Ca4CoAg3 (No. 25)
functional: ML-DFT (r2SCAN)
DOS at the Fermi level: 0.533 per eV per atom